Machine-learning estimates, not calculations

ML-estimated r2SCAN+rVV10 gives CsPbF3 (100) covered by V3B4 (001) (remark: this method failed a lab check: work of separation) a work of separation W_sep of 1.17 J/m^2. ML-estimated r2SCAN+rVV10 predicts that MgGeP2 (100) covered by LaB6 (111) (remark: this method failed a lab check: work of separation) has a work of separation W_sep of 1.21 J/m^2. ML-estimated r2SCAN+rVV10 predicts that Si3Ge (210) [diamond structure (310)] covered by LiRhO2 (0001) has a work of separation W_sep of 1.18 J/m^2. ML-estimated r2SCAN+rVV10 gives PdCoO2 (0001) covered by LaPd3 (111) a work of separation W_sep of 3.71 J/m^2. ML-estimated r2SCAN+rVV10 predicts that the LaAlO3 (11−20)–Ga (010) interface (remark: this method failed a lab check: a work of adhesion's change between two substrates) has a work of separation W_sep of 1.02 J/m^2. ML-estimated r2SCAN+rVV10 gives Mo2GaC (0001) covered by ZrW2 (111) a work of separation W_sep of 6.65 J/m^2. ML-estimated r2SCAN+rVV10 gives Li3Sb (100) covered by ErAs (100) (remark: this method failed a lab check: work of separation) a work of separation W_sep of 0.91 J/m^2. ML-estimated r2SCAN+rVV10 gives PtAl (110) covered by RuB2 (100) a work of separation W_sep of 3.35 J/m^2. ML-estimated r2SCAN+rVV10 predicts that ZnAl2O4 (111) covered by CaSnF6 (01-12) has a work of separation W_sep of 2.11 J/m^2. ML-estimated r2SCAN+rVV10 predicts that Sc2Se3 (001) covered by cubic LaAlO3 (110) has a work of separation W_sep of 1.42 J/m^2. ML-estimated r2SCAN+rVV10 predicts that RuGe (100) covered by Ti5Si4 (001) (remark: this method failed a lab check: work of separation) has a work of separation W_sep of 3.97 J/m^2. ML-estimated r2SCAN+rVV10 predicts that tetragonal BaTiO3 (110) covered by LaLuO3 (100) has a work of separation W_sep of 2.65 J/m^2. ML-estimated r2SCAN+rVV10 gives LuRh2 (111) covered by TaB (001) a work of separation W_sep of 5.17 J/m^2. ML-estimated r2SCAN+rVV10 gives P42/mnm TaO2(100) on I4/mmm WSi2(001) a work of separation W_sep of 1.63 J/m^2. ML-estimated r2SCAN+rVV10 gives P21/m NbSe3(001) on Fm-3m Rb2PtCl6(100) (remark: this method failed a lab check: work of separation) a work of separation W_sep of 0.18 J/m^2. ML-estimated r2SCAN+rVV10 predicts that Fd-3m Fe3O4(100) on Pm-3m Ti3AlN(110) has a work of separation W_sep of 4.1 J/m^2. ML-estimated r2SCAN+rVV10 gives RhF3 (01-12) covered by CaMg2Bi2 (0001) a work of separation W_sep of 2.25 J/m^2. ML-estimated r2SCAN+rVV10 predicts that Ba2ZnO3 (001) covered by RuAl (100) (remark: this method failed a lab check: work of separation) has a work of separation W_sep of 1.67 J/m^2. ML-estimated r2SCAN+rVV10 gives InAs (110) covered by Pd (111) (remark: this method failed a lab check: work of separation) a work of separation W_sep of 2.3 J/m^2. ML-estimated r2SCAN+rVV10 predicts that P63/mmc V2AlC(0001) on I4/mmm NbGa3(101) has a work of separation W_sep of 4.28 J/m^2. ML-estimated r2SCAN+rVV10 gives La4Ti3O12 (01-12) covered by Ta4AlC3 (0001) (remark: this method failed a lab check: work of separation) a work of separation W_sep of 1.5 J/m^2. ML-estimated r2SCAN+rVV10 gives C2/m Nb6C5(11-1) on Cmce Ga(111) a work of separation W_sep of 2.87 J/m^2. ML-estimated r2SCAN+rVV10 predicts that Co2Si (100) covered by TaRu (110) has a work of separation W_sep of 5.21 J/m^2. ML-estimated r2SCAN+rVV10 predicts that Pm-3m LiTl(100) on P4/nmm HfSiS(001) has a work of separation W_sep of 1.08 J/m^2. ML-estimated r2SCAN+rVV10 gives ZrSiSe (001) covered by Cd (0001) a work of separation W_sep of 0.52 J/m^2. ML-estimated r2SCAN+rVV10 gives InAs (100) covered by MgO (100) a work of separation W_sep of 0.63 J/m^2. ML-estimated r2SCAN+rVV10 gives AlInAs2 (112) [zincblende (110)] covered by Pr2O2Te (103) a work of separation W_sep of 0.79 J/m^2. ML-estimated r2SCAN+rVV10 gives BaZnO2 (0001) covered by Ba3As2O8 (0001) a work of separation W_sep of 1.12 J/m^2. ML-estimated r2SCAN+rVV10 predicts that Ag2BaSnS4 (001) covered by Nb4N5 (001) (remark: this method failed a lab check: work of separation) has a work of separation W_sep of 0.96 J/m^2. ML-estimated r2SCAN+rVV10 gives P63/mmc AlTi4N3(0001) on P-3m1 Rb2PtC2(11-20) (remark: this method failed a lab check: work of separation) a work of separation W_sep of 1.57 J/m^2. ML-estimated r2SCAN+rVV10 gives Ni3Si (110) covered by YbSi2 (10-11) a work of separation W_sep of 3.56 J/m^2. ML-estimated r2SCAN+rVV10 gives Pm-3m LuMg(111) on Pbcn Mo2C(010) a work of separation W_sep of 4.06 J/m^2.